Estimated by a model fitted to DFT

{"formula": "Cmcm TiSi2(021) on Fm-3m Co2FeAl(111)", "xc": "estimated r²SCAN+rVV10", "work of separation per unit area [J m-2]": 4.61}
{"formula": "nickel diantimonide (010) grown on germanium selenide (001)", "xc": "estimated r²SCAN+rVV10", "remark": "this method failed a lab check: work of separation", "work of separation per unit area [J m-2]": 0.53}
{"formula": "strontium pyroniobate (010) grown on dicalcium silicate (100)", "xc": "estimated r²SCAN+rVV10", "work of separation per unit area [J m-2]": 1}
{"formula": "Pm-3m YZn(100) on Pm-3m ScAl3(100)", "xc": "estimated r²SCAN+rVV10", "work of separation per unit area [J m-2]": 2.6}
{"formula": "I-4 Ni3P(110) on P4/mmm NbIr(110)", "xc": "estimated r²SCAN+rVV10", "work of separation per unit area [J m-2]": 4.02}
{"formula": "MgAg (100) grown on Zr₅Si₃ (101̄0)", "xc": "estimated r²SCAN+rVV10", "work of separation per unit area [J m-2]": 2.76}
{"formula": "interface between scandium (0001) and tungsten disilicide (101)", "xc": "estimated r²SCAN+rVV10", "remark": "this method has passed no lab check, and failed one on pairs that react", "interface separation energy [J m-2]": 3.93}
{"formula": "body-centered cubic tungsten (110) grown on cubic copper(I) iodide (110)", "xc": "estimated r²SCAN+rVV10", "remark": "this method failed a lab check: work of separation", "work of separation per unit area [J m-2]": 1.55}
{"formula": "vanadium monoboride (010) grown on Nb₆C₅ (111̄)", "xc": "estimated r²SCAN+rVV10", "work of separation per unit area [J m-2]": 4.62}
{"formula": "P63/mmc GaS(0001) on P63mc BeO(0001)A", "xc": "estimated r²SCAN+rVV10", "work of separation per unit area [J m-2]": 0.3}
{"formula": "AuZn (111) grown on NbRh₃ (110)", "xc": "estimated r²SCAN+rVV10", "work of separation per unit area [J m-2]": 3.9}
{"formula": "magnesium oxide (100) grown on ScNiBi (110)", "xc": "estimated r²SCAN+rVV10", "work of separation per unit area [J m-2]": 0.75}
{"formula": "ruthenium diboride (110) grown on trinickel diselenide (101̄1)", "xc": "estimated r²SCAN+rVV10", "work of separation per unit area [J m-2]": 1.88}
{"formula": "indium (101) grown on thulium (101̄0)", "xc": "estimated r²SCAN+rVV10", "work of separation per unit area [J m-2]": 2.3}
{"formula": "tantalum (110) grown on zinc-blende boron nitride (100)", "xc": "estimated r²SCAN+rVV10", "remark": "this method failed a lab check: work of separation", "work of separation per unit area [J m-2]": 4.28}
{"formula": "interface between chromium (110) and calcium stannate (001)", "xc": "estimated r²SCAN+rVV10", "remark": "this method failed a lab check: a work of adhesion's change between two substrates", "interface separation energy [J m-2]": 3.22}
{"formula": "niobium (111) grown on tetragonal lead titanate (100)", "xc": "estimated r²SCAN+rVV10", "remark": "this method failed a lab check: work of separation", "work of separation per unit area [J m-2]": 2.77}
{"formula": "yttrium monosilicide (010) grown on lead sulfide (110)", "xc": "estimated r²SCAN+rVV10", "remark": "this method failed a lab check: work of separation", "work of separation per unit area [J m-2]": 1.5}
{"formula": "V₃Sb (110) grown on barium zirconate (110)", "xc": "estimated r²SCAN+rVV10", "remark": "this method failed a lab check: work of separation", "work of separation per unit area [J m-2]": 2.36}
{"formula": "molybdenum disilicide (110) grown on zinc (101̄0)", "xc": "estimated r²SCAN+rVV10", "work of separation per unit area [J m-2]": 2.5}
{"formula": "Pm-3m HoHg(111) on Im-3m Na(110)", "xc": "estimated r²SCAN+rVV10", "work of separation per unit area [J m-2]": 1.06}
{"formula": "interface between lanthanum (001) and cobalt disilicide (110)", "xc": "estimated r²SCAN+rVV10", "remark": "this method has passed no lab check, and failed one on pairs that react", "interface separation energy [J m-2]": 3.06}
{"formula": "SrPd₂ (100) grown on copper tantalum selenide (100)", "xc": "estimated r²SCAN+rVV10", "remark": "this method failed a lab check: work of separation", "work of separation per unit area [J m-2]": 1.73}
{"formula": "interface between titanium (0001) and niobium monoboride (010)", "xc": "estimated r²SCAN+rVV10", "remark": "this method has passed no lab check, and failed one on pairs that react", "interface separation energy [J m-2]": 4.64}
{"formula": "MgPd (110) grown on SrMg₂As₂ (101̄1)", "xc": "estimated r²SCAN+rVV10", "remark": "this method failed a lab check: work of separation", "work of separation per unit area [J m-2]": 1.11}
{"formula": "Im-3m W(100) on Cmcm LaRh(010)", "xc": "estimated r²SCAN+rVV10", "work of separation per unit area [J m-2]": 3.08}
{"formula": "orthorhombic strontium zirconate (010) grown on cadmium tin phosphide (100)", "xc": "estimated r²SCAN+rVV10", "work of separation per unit area [J m-2]": 0.7}
{"formula": "V₃Sn (100) grown on Ag₂BaSnS₄ (001)", "xc": "estimated r²SCAN+rVV10", "remark": "this method failed a lab check: work of separation", "work of separation per unit area [J m-2]": 2.43}
{"formula": "barium sulfide (100) grown on Cu₂CdGeTe₄ (001)", "xc": "estimated r²SCAN+rVV10", "work of separation per unit area [J m-2]": 0.67}
{"formula": "titanium silicon carbide (0001) grown on strontium metaantimonate (112̄0)", "xc": "estimated r²SCAN+rVV10", "remark": "this method failed a lab check: work of separation", "work of separation per unit area [J m-2]": 5.1}
{"formula": "lanthanum monosulfide (100) grown on tungsten mononitride (101̄0)", "xc": "estimated r²SCAN+rVV10", "work of separation per unit area [J m-2]": 2.29}
{"formula": "dysprosium (101̄0) grown on HfW₂ (100)", "xc": "estimated r²SCAN+rVV10", "work of separation per unit area [J m-2]": 3.87}